Values estimated by a neural network for possibly hypothetical materials:

[ML-r²SCAN] tetragonal ScTa2Pt9 in P4/mmm, no. 123: reflectance (650 nm) = 54.3 %
[ML-r²SCAN] tetragonal ScNi5BiP in P-421m, no. 113: reflectance (650 nm) = 56.9 %
[ML-r²SCAN] orthorhombic SnMg2B4 in Immm, no. 71: reflectance (650 nm) = 57.0 %
[ML-r²SCAN] cubic ScIrPtAl in F-43m, no. 216: reflectance (650 nm) = 57.3 %
[ML-r²SCAN] orthorhombic VGeIrPt in Pmmm, no. 47: reflectance (650 nm) = 54.3 %
[ML-r²SCAN] cubic MgAg2In in Fm-3m, no. 225: reflectance (650 nm) = 56.8 %
[ML-r2SCAN+rVV10] cubic La3RuBr3 in I4132, no. 214: reflectance (650 nm) = 27.9 %
[ML-r²SCAN] hexagonal HfTiGe4 in P6/mmm, no. 191: reflectance (650 nm) = 56.4 %
[ML-r²SCAN] Li3Ti2Al14Ni21 in I4/mmm: reflectance (650 nm) = 49.9 %
[ML-r²SCAN] ScAl2NbB4 in Pmm2: reflectance (650 nm) = 49.5 %
[ML-r²SCAN] tetragonal LaAu5In4 in P4/mmm, no. 123: reflectance (650 nm) = 73.6 %
[ML-r²SCAN] orthorhombic RuPdZnSi in Pmmm, no. 47: reflectance (650 nm) = 49.5 %
[ML-r²SCAN] orthorhombic Mn5Nb12Cr5Ge2 in Pna21, no. 33: reflectance (650 nm) = 60.4 %
[ML-r²SCAN] tetragonal Ta15Nb16V5Mo4 in I4/mmm, no. 139: reflectance (650 nm) = 55.6 %
[ML-r²SCAN] orthorhombic Sc2Mg3Ge3 in Pmmm, no. 47: reflectance (650 nm) = 55.7 %
[ML-r²SCAN] monoclinic Fe3Cu2Ga2 in C2/m, no. 12: reflectance (650 nm) = 57.2 %
[ML-r²SCAN] orthorhombic Sc6AgAl5 in Cmmm, no. 65: reflectance (650 nm) = 57.9 %
[ML-r2SCAN+rVV10] Ca2PdAuBi2 in P-6m2: reflectance (650 nm) = 45.2 %
[ML-r²SCAN] MoPtRh in R-3m: reflectance (650 nm) = 68.6 %
[ML-r²SCAN] tetragonal Sc3Ni2Zn in P4/mmm, no. 123: reflectance (650 nm) = 41.3 %
[ML-r²SCAN] tetragonal YNi4P2 in P42/mnm, no. 136: reflectance (650 nm) = 53.0 %
[ML-r²SCAN] tetragonal IrNiGa4 in I4/mcm, no. 140: reflectance (650 nm) = 61.9 %
[ML-r²SCAN] trigonal V3TcMo in P-3, no. 147: reflectance (650 nm) = 61.4 %
[ML-r²SCAN] orthorhombic Sr2Al3Si in Pmm2, no. 25: reflectance (650 nm) = 43.1 %